Estimates for ideal, clean interfaces

* tetragonal CaO2(001) deposited on cubic K2O(111): ML-predicted r2SCAN+rVV10 separation work 0.44 J/m^2
* P63/mmc Ti(10-11) on Pm-3m TlCl(110): ML-predicted r2SCAN+rVV10 (remark: this method failed a lab check: work of separation) separation work 1.82 J/m^2
* cubic Yb(110) deposited on cubic Rh(111): ML-predicted r2SCAN+rVV10 separation work 3 J/m^2
* P63/mmc Dy(10-10) on I41/a BaWO4(001): ML-predicted r2SCAN+rVV10 (remark: this method failed a lab check: work of separation) separation work 1.31 J/m^2
* cubic Cs(111) deposited on orthorhombic SrCaSi(100): ML-predicted r2SCAN+rVV10 (remark: this method failed a lab check: work of separation) separation work 0.39 J/m^2
* K(110)/Al-terminated aluminium diboride-structured AlB2(0001) stack: ML-predicted r2SCAN+rVV10 (remark: this method has passed no lab check, and failed one on pairs that react) ideal work of separation (W_sep) 0.81 J/m^2
* Cmcm HfSi2(010) on Fm-3m NaBr(100): ML-predicted r2SCAN+rVV10 (remark: this method failed a lab check: work of separation) separation work 0.46 J/m^2
* monoclinic InTaO4(010) deposited on orthorhombic ZrO2(110): ML-predicted r2SCAN+rVV10 separation work 1.88 J/m^2
* hexagonal Ti2GaN(0001) deposited on orthorhombic ZnO2H2(001): ML-predicted r2SCAN+rVV10 (remark: this method failed a lab check: work of separation) separation work 3.05 J/m^2
* cubic V(111) deposited on orthorhombic IrSi(010): ML-predicted r2SCAN+rVV10 separation work 4.74 J/m^2
* Pnma Pt2Ge3(100) on P63/mmc Sc2O2S(0001): ML-predicted r2SCAN+rVV10 (remark: this method failed a lab check: work of separation) separation work 0.87 J/m^2
* P63/mmc Ti2GaC(0001) on P42/nmc ZrO2(101): ML-predicted r2SCAN+rVV10 (remark: this method failed a lab check: work of separation) separation work 2.56 J/m^2
* cubic Fe(100) deposited on hexagonal MoN(11-20): ML-predicted r2SCAN+rVV10 separation work 4.29 J/m^2
* AgMg(110)/B-terminated aluminium diboride-structured HfB2(0001) stack: ML-predicted r2SCAN+rVV10 (remark: this method has passed no lab check, and failed one on pairs that react) ideal work of separation (W_sep) 3.1 J/m^2
* Ce(001)/Mg-terminated cubic perovskite-structured KMgF3(001) stack: ML-predicted r2SCAN+rVV10 (remark: this method failed a lab check: a work of adhesion's change between two substrates) ideal work of separation (W_sep) 0.73 J/m^2
* tetragonal TiAlN2(001) [rock salt (100)] deposited on orthorhombic YF3(010): ML-predicted r2SCAN+rVV10 (remark: this method failed a lab check: work of separation) separation work 0.98 J/m^2